Approximate values from a learned model for known or invented materials (not first-principles results):

According to ML-HSE06, La1 Nb1 O12 Ti2 Zr2 [P$\bar{3}$] has a predicted band gap of 4.75 eV.
At the ML-r2SCAN level, Cu5 Ga1 La2 [P$\bar{6}$m2] shows a formation energy of -0.22 eV/atom.
According to ML-r²SCAN+D4, manganese disulfide [Pa$\bar{3}$] has a bulk modulus of 69 GPa.
According to ML-r²SCAN+rVV10 with HSE06 band edges, orthorhombic Y$_{3}$Ge$_{4}$ (001) on a monoclinic As$_{2}$Se$_{3}$ (010) substrate (remark: this method failed a lab check) has an electron barrier of 1.05 eV.
According to ML-r2SCAN, N1 O2 Y1 Zr1 [C2/m] has a hole mass of 1.87 m_e.
At the ML-r2SCAN level, Ca1 Li1 Na1 Re1 S4 [I$\bar{4}$] shows a mean electron effective mass of 1.94 m_e.
At the ML-r²SCAN+rVV10 level, I4/mcm CuAl2(101) on I41/amd Sn(110) (remark: this method failed a lab check) shows a work of separation of 1.59 J/m².
At the ML-HSE06 on a learned potential's paths level, Hg migration by the interstitial mechanism in Hg3Zn5Se8 [Pm] (charge: 3, path: the easiest) shows a migration barrier of 0.50 eV.